Surrogate-model predictions

Task: estimate the ML-DFT (r2SCAN) result for interstitial Ge (Ge<sub>i</sub>) diffusion in magnesium monoxide (MgO) (q = +4).
Answer: migration barrier 2.63 eV

Task: estimate the estimated hybrid DFT (HSE06) result for interstitial W (W<sub>i</sub>) diffusion in α-quartz germanium(IV) oxide in P3<sub>1</sub>21 (q = +1).
Answer: migration barrier 1.37 eV

Q: What does ML-estimated DFT (r2SCAN) give for the B–vacancy pair moving on the Ga sublattice in gallium(III) antimonide (GaSb) (q = +1)?
A: The migration barrier is 1.86 eV.

Task: estimate the estimated hybrid DFT (HSE06) result for interstitial P (P<sub>i</sub>) diffusion in wurtzite beryllium monoxide in P6<sub>3</sub>mc (q = +3).
Answer: migration barrier 2.24 eV

Q: What does surrogate hybrid DFT (HSE06) give for Zr migration by the interstitial mechanism in GaN in P63mc (wurtzite, charge +2)?
A: The migration barrier is 1.97 eV.

Q: What does ML-predicted DFT (r2SCAN) give for the Fe–vacancy pair moving on the Zn sublattice in zinc monoxide (ZnO) (q = +1)?
A: The migration barrier is 1.45 eV.

Q: What does estimated DFT (r2SCAN) give for the Mn–vacancy pair moving on the Si sublattice in 4H-carborundum in P6<sub>3</sub>mc (q = 0)?
A: The migration barrier is 4.65 eV.

Q: What does ML-estimated DFT (r2SCAN) give for the Te–vacancy pair moving on the O sublattice in hexagonal lanthanum sesquioxide in P-3m1 (q = -2)?
A: The migration barrier is 3.14 eV.

Q: What does ML-predicted DFT (r2SCAN) give for Pt migration by the vacancy mechanism in TaC in Fm-3m (rock-salt, on Ta's site, paired with a vacancy of Ta)?
A: The migration barrier is 4.45 eV.

Task: estimate the surrogate DFT (r2SCAN) result for B migration by the vacancy mechanism in NiSi2 in Fm-3m (fluorite-type, on Ni's site, paired with a vacancy of Ni).
Answer: migration barrier 2.71 eV

Q: What does ML-predicted hybrid DFT (HSE06) give for Be migration by the vacancy mechanism in CaF2 in Fm-3m (fluorite-type, on Ca's site, paired with a vacancy of Ca, charge -2)?
A: The migration barrier is 1.31 eV.

Q: What does estimated DFT (r2SCAN) give for the Te–vacancy pair moving on the Se sublattice in zinc monoselenide (ZnSe) (q = +2)?
A: The migration barrier is 1.82 eV.

Q: What does ML-estimated hybrid DFT (HSE06) give for interstitial Ca (Ca<sub>i</sub>) diffusion in zinc blende boron nitride in F-43m (q = +2)?
A: The migration barrier is 2.04 eV.

Task: estimate the ML-estimated DFT (r2SCAN) result for the Sr–vacancy pair moving on the Ga sublattice in gallium monophosphide (GaP) (q = -4).
Answer: migration barrier 2.46 eV

Task: estimate the ML-predicted DFT (r2SCAN) result for interstitial P (P<sub>i</sub>) diffusion in zircon-type hafnium(IV) silicate in I4<sub>1</sub>/amd (q = +1).
Answer: migration barrier 1.15 eV

Q: What does estimated DFT (r2SCAN) give for interstitial Fe (Fe<sub>i</sub>) diffusion in ordered ferroelectric Hf<sub>0.5</sub>Zr<sub>0.5</sub>O<sub>2</sub> in Pc (q = +3)?
A: The migration barrier is 2.39 eV.

Task: estimate the estimated DFT (r2SCAN) result for interstitial Mo (Mo<sub>i</sub>) diffusion in bulk 2H-tungsten(IV) selenide in P6<sub>3</sub>/mmc (q = +1).
Answer: migration barrier 1.13 eV

Task: estimate the estimated hybrid DFT (HSE06) result for Ti migration by the interstitial mechanism in YOF in R-3m (rhombohedral, charge +2).
Answer: migration barrier 1.72 eV

Q: What does ML-predicted DFT (r2SCAN) give for the C–vacancy pair moving on the Cu sublattice in copper (Cu)?
A: The migration barrier is 0.96 eV.

Task: estimate the estimated DFT (r2SCAN) result for the Re–vacancy pair moving on the Si sublattice in C54 titanium disilicide in Fddd.
Answer: migration barrier 1.77 eV

Task: estimate the ML-estimated DFT (r2SCAN) result for Sb migration by the interstitial mechanism in YF3 in Pnma (orthorhombic, charge +1).
Answer: migration barrier 0.82 eV

Q: What does estimated DFT (r2SCAN) give for B migration by the interstitial mechanism in InGaAs2 in P-4m2 (ordered zinc-blende, charge +3)?
A: The migration barrier is 1.15 eV.

Task: estimate the estimated DFT (r2SCAN) result for interstitial Zr (Zr<sub>i</sub>) diffusion in zinc telluride (ZnTe) (q = +4).
Answer: migration barrier 1.61 eV

Task: estimate the ML-estimated DFT (r2SCAN) result for the Si–vacancy pair moving on the Cd sublattice in cadmium(II) telluride (CdTe) (q = -2).
Answer: migration barrier 1.64 eV

Q: What does ML-DFT (r2SCAN) give for interstitial Mo (Mo<sub>i</sub>) diffusion in aluminium arsenide (AlAs) (q = +1)?
A: The migration barrier is 1.23 eV.

Q: What does estimated hybrid DFT (HSE06) give for the Sc–vacancy pair moving on the Zn sublattice in zinc blende ZnS in F-43m (q = -1)?
A: The migration barrier is 1.44 eV.

Task: estimate the ML-predicted DFT (r2SCAN) result for the Se–vacancy pair moving on the O sublattice in corundum aluminum(III) oxide in R-3c (q = 0).
Answer: migration barrier 4.79 eV

Task: estimate the surrogate DFT (r2SCAN) result for Mg migration by the vacancy mechanism in TaN in P-6m2 (WC-type, on N's site, paired with a vacancy of N).
Answer: migration barrier 4.65 eV

Q: What does surrogate DFT (r2SCAN) give for interstitial Ag (Ag<sub>i</sub>) diffusion in elemental silicon (Si) (q = 0)?
A: The migration barrier is 0.31 eV.

Q: What does surrogate DFT (r2SCAN) give for the Lu–vacancy pair moving on the Zr sublattice in monoclinic zirconium(IV) oxide in P2<sub>1</sub>/c (q = -5)?
A: The migration barrier is 2.59 eV.

Task: estimate the surrogate hybrid DFT (HSE06) result for interstitial Hf (Hf<sub>i</sub>) diffusion in rhombohedral lithium metatantalate in R3c (q = +4).
Answer: migration barrier 3.6 eV

Q: What does ML-predicted DFT (r2SCAN) give for the Co–vacancy pair moving on the C sublattice in diamond-cubic carbon in Fd-3m (q = -1)?
A: The migration barrier is 7.1 eV.